Values estimated by a neural network for known or invented materials (not simulated directly)

With ML-r2SCAN, we obtain for In2TiAg in Cm an interband ε2 (1.25 eV) of 32.8.